Estimated by a model fitted to DFT

Within ML-r2SCAN+rVV10, the pseudobrookite-structured Ta3N5(011)–Mo(110) interface (remark: this method failed its lab check) is found to have an ideal work of separation (W_sep) of 2.5 J m⁻².

R-3m CuRhO2(01-12) grown on Fm-3m CrN(100) was studied in ML-r2SCAN+rVV10, where its separation work equals 3 J m⁻².

Pm-3m NdHg(111) grown on R3m InSe(0001) was studied in ML-r2SCAN+rVV10 (remark: this method failed a lab check: work of separation), where its separation work equals 1.4 J m⁻².

Within ML-r2SCAN+rVV10, Fm-3m TaC(100) grown on I4/mmm Sr4As2O(001) (remark: this method failed a lab check: work of separation) is found to have a separation work of 0.8 J m⁻².

P6/mmm BaAg5(0001) on P-3m1 CaMg2N2(0001) was studied in ML-r2SCAN+rVV10 (remark: this method failed a lab check: work of separation), where its separation work equals 1.1 J m⁻².

Within ML-r2SCAN+rVV10, Pnma IrGe(001) grown on P6/mmm YbSi2(11-20) is found to have a separation work of 2.3 J m⁻².

Within ML-r2SCAN+rVV10, the TaN(10−10) (tungsten carbide type)–Cu(001) interface (remark: this method has passed no lab check, and failed one on pairs that react) is found to have an ideal work of separation (W_sep) of 2.1 J m⁻².

Within ML-r2SCAN+rVV10, P4/mmm MnPt(001) grown on P42/nmc ZrO2(100) (remark: this method failed a lab check: work of separation) is found to have a separation work of 1.6 J m⁻².

Pm-3m YPd3(111) on Fm-3m Pt(110) was studied in ML-r2SCAN+rVV10, where its separation work equals 3.7 J m⁻².